Estimated by a model fitted to DFT

ML-r2SCAN+rVV10 run on TbAs (100) on top of Dy (10-10) finished: W_sep = 1.7 J/m²